These notes report only estimates from a machine-learned model of what the named methods would give, not calculations or measurements. Some random noise has been added.

According to ML-predicted hybrid DFT (HSE06), the interstitial binding energy (relative to the existing neutral cluster and a distant neutral interstitial, positive if bound) for tantalum at an interstitial site bound to a cluster of two Bi substituted next to a vacancy in diamond cubic silicon equals 2.2 eV.
The value we adopt for the ML-predicted hybrid DFT (HSE06) binding energy (positive if they attract) (between neutral defects) of interstitial Au next to interstitial Ru in diamond-cubic Ge (Fd-3m) is 1.3 eV.
Based on ML-predicted hybrid DFT (HSE06), the pair binding energy for neutral defects (positive means attraction) for Cr(i)–Ru(i) in Si-I is estimated at 1.0 eV.
For B on Si's site next to La on Si's site in diamond cubic Si (Fd-3m), the binding energy of the complex (neutral defects, positive = bound) at the ML-predicted hybrid DFT (HSE06) level of theory is 1.2 eV.
The ML-predicted hybrid DFT (HSE06) functional places the binding energy (positive if they attract) (between neutral defects) for an interstitial Ni atom paired with Ge-site Be (Niᵢ–Be_Ge) in zinc blende Si₀.₅Ge₀.₅ (No. 216, chemically ordered alloy) at about 1.7 eV.
Q: What is the ML-predicted hybrid DFT (HSE06) binding energy (positive if they attract) (between neutral defects) for a substitutional Mg impurity paired with interstitial S in diamond-cubic Ge (Fd-3m)? A: 1.6 eV.
